Calculated results with some random noise added

- monoclinic ZrO2, interstitial Ni carrying total charge +2: approximate r2SCAN (remark: At the highest saddle the closed shell isn't the lowest electronic state; If the spin changes on the way, to 2 unpaired electrons, the barrier in r2SCAN could be as low as 3.06 eV; If the spin changes on the way, to 2 unpaired electrons, the barrier in HSE06 could be as low as 2.79 eV) kinetic barrier to long-range diffusion (within the (1 0 0) plane) 3.94 eV
- hexagonal La2O3, Zr on interstitial sites with charge +4: approximate HSE06 migration energy (within the (0 0 1) plane) 1.56 eV
- TiO2, Ru(i) in charge state +2, rutile: approximate r2SCAN (remark: The test that the top is a first-order saddle didn't settle) activation energy for migration (along [0 0 1]) 2.95 eV
- bixbyite Sc2O3, Na atom at an interstitial site in the +1 charge state: approximate r2SCAN rate-limiting migration barrier (in all three dimensions) 1.65 eV
- ZnS, F interstitial in charge state -1, zinc-blende: approximate HSE06 energy barrier for diffusion (excluding formation) (in all three dimensions) 1.41 eV
- Cu in Fm-3m, no. 225, vanadium–vacancy pair moving on the Cu sublattice, fcc: approximate r2SCAN three-dimensional migration energy 0.56 eV
- bixbyite In2O3, interstitial N atom [+3]: approximate r2SCAN energy barrier for diffusion (excluding formation) (in all three dimensions) 1.3 eV
- GeO2 in P42/mnm, Mo migration by the interstitial mechanism, rutile, charge +2, unpaired electrons: 2: approximate HSE06 diffusion barrier (along [0 0 1]) 1.83 eV
- bulk hexagonal BN, Ru on interstitial sites in the +1 charge state, unpaired electrons: 1: approximate HSE06 (remark: If the spin changes on the way, to 3 unpaired electrons, the barrier in r2SCAN could be as low as 1.15 eV; If the spin changes on the way, to 3 unpaired electrons, the barrier in HSE06 could be as low as 1.23 eV) migration energy (within the (0 0 1) plane) 1.51 eV
- θ-Al2O3, +1 state of Ga atom at an interstitial site: approximate HSE06 migration energy (along [0 1 0]) 0.78 eV
- SnO2, Fe_i in charge state +2, rutile, unpaired electrons: 4: approximate r2SCAN (remark: In r2SCAN, at the highest saddle, a mostly filled level lies 0.29 eV above the host's conduction edge, so with that method's gap the defect may not hold this charge there) rate-limiting migration barrier (along [0 0 1]) 0.42 eV